F3Rh(C2O4)2Cl2·4H2O [C2/m] / ML-r2SCAN (remark: without LO-TO splitting) / highest phonon wavenumber at q = 0 (without LO–TO splitting): 3547 cm-1
amorphous Ti79Ca21 (at.%) / ML-r2SCAN (remark: a learned potential made the glass) / density: 3.48 g/cm3
HgTa3O6 [P6322], neutral Hg vacancy, Hg-rich conditions / ML-r2SCAN / energy of formation: 0.48 eV
InRh7(111) surface [Fm-3m] / ML-RPBE / RPBE adsorption energy of O: 0.63 eV
magnesium metagermanate(010) surface [Cmme] / ML-r2SCAN / surface energy σ: 0.77 J/m^2
amorphous Si45H42N13 (mass density 2.561 g cm⁻³) / ML-r2SCAN+rVV10 (remark: a learned potential made the glass) / formation energy: -0.01 eV per atom
Ba2MgOsO6 [Fm-3m] / ML-r2SCAN / E_f: -2.46 eV per atom
CuSc(BO3)F2 [P-1] / ML-r2SCAN / E_f: -2.81 eV per atom
orthorhombic YScO3(001) deposited on cubic SrF2(111) / ML-r2SCAN+rVV10 (remark: this method failed a lab check) / interfacial work of separation: 1.16 J/m^2
Fm-3m NaCl(100) on F-43m ZnS(110) / ML-r2SCAN+rVV10 with HSE06 band edges / valence band offset ΔEv (positive if lower in ZnS): -1.88 eV
In7Ga4Fe21N8 [I4mm] / ML-PBEsol / bulk modulus K: 165 GPa
Hf2Nb2CdInPt18 [P4/mmm] / ML-r2SCAN / bulk modulus K: 240 GPa
Cu2Ni2Mo3 [P2/m] / ML-r2SCAN / estimated E_gap: 0.00 eV
Zn8GaAg2Au19 [P4/mmm] / ML-r2SCAN / E_f: -0.15 eV per atom
BaTh2Be2Zn3Rh2 [C2/m] / ML-r2SCAN / electron-phonon resistivity at 300 K: 61 μΩ·cm
CrPd5 [P4/mmm] / ML-r2SCAN / E_f: -0.09 eV per atom
Hg0.5625Zn0.1875Cd0.25S0.75Se0.25/In0.125Al0.75Ga0.125As0.625Sb0.375 interface, coherently strained to (001)-oriented InP / ML-HSE06 with spin–orbit coupling (remark: this method failed a lab check) / conduction band offset ΔEc (positive if lower in Hg0.5625Zn0.1875Cd0.25S0.75Se0.25): 1.40 eV
Zr(0001) on Nb2O5(100) / ML-r2SCAN+rVV10 with HSE06 band edges / n-type Schottky barrier height: 0.44 eV
Ta3Si10Ir2 [I4/mcm] / ML-r2SCAN / E_f: -0.37 eV per atom
ScLi6Sn [Fm-3m] / ML-r2SCAN / electron-phonon resistivity at 300 K: 28.3 μΩ·cm
InAs1−xPx (x = 0.5625)/InAs interface, coherently strained to (001)-oriented GaSb / ML-HSE06 with spin–orbit coupling (remark: this method failed a lab check) / conduction band offset ΔEc (positive if lower in InAs0.4375P0.5625): -0.26 eV
β-Al1.5In0.25Ga0.25O3/β-(InxGa1−x)2O3 (x = 0.25) interface, coherently strained to (010)-oriented β-Ga2O3 / an ML model of a dielectric-dependent hybrid with spin–orbit coupling (remark: this method failed a lab check) / conduction band offset ΔEc (positive if lower in β-Al1.5In0.25Ga0.25O3): -1.45 eV
amorphous Fe55Ni24Y12Hf9 (at.%) / ML-r2SCAN (remark: a learned potential made the glass; the modulus is about 15% above a fully relaxed glass's) / modulus of elasticity in tension: 102 GPa
Al3PS3 [Cm] / ML-HSE06 with spin-orbit coupling where it matters, over all directions / conduction-band effective mass: 0.45 m_0